| Compound | Symmetry | Case | Method | Remark | Result |
|---|---|---|---|---|---|
| BaZr2N3 | R32 | (0001) surface | ML-r2SCAN+rVV10 | - | workfunction 2.82 eV |
| Mg2CdTeSe2 | Cmc21 | magnesium vacancy (V_Mg) diffusion, ion charge: 2, path: the easiest | ML-r2SCAN+rVV10 on a learned potential's paths | - | migration barrier Em 0.71 eV |
| ZrO(SeO3) | Pc | - | ML-r2SCAN+rVV10 | - | K0 58 GPa |
| Cd2SnGeP4 | I-4 | substitutional carbon impurity at the phosphorus site, optimal growth conditions for forming the defect | ML-r2SCAN with HSE06 band edges | further charges may be stable | formation energy with the Fermi level at midgap 2.60 eV |
| NbB in contact with ZnO(0001) | - | - | ML-r²SCAN | - | γ_int -0.55 J/m^2 |
| β-(Al0.75In0.25)2O3–β-(Al0.375Ga0.625)2O3 heterointerface, coherently strained to (−201)-oriented β-InGaO3 | - | - | an ML model of a dielectric-dependent hybrid + SOC | this method failed a lab check | band offset VBM(β-Al1.5In0.5O3) − VBM(β-Al0.75Ga1.25O3) -0.13 eV |
| Ni3O | I-4 | - | ML-r²SCAN | - | αV/3 at room temperature 11.4 10⁻⁶/K |
| monolayer WSSe (S side down)/Zn(0001) | - | - | ML-r2SCAN+rVV10 with HSE06 band edges | this method failed a lab check | electron Schottky barrier 0.37 eV |
| BiNiO3 | R3 | - | ML-r2SCAN+U | - | average electron effective mass 1.71 mₑ |
| RbAg2SbS4 | I-42m | - | ML-r²SCAN | - | static dielectric constant ε0 9.2 |
| CaZnBe2(BO3)2F2 | P-3 | - | ML-r²SCAN | - | valence-band hole effective mass 3.6 mₑ |
| I4/mmm TiAl3(112) on Pmmn CuTe(001) | - | - | ML-r2SCAN+rVV10 | this method failed a lab check | interfacial work of separation 0.94 J/m^2 |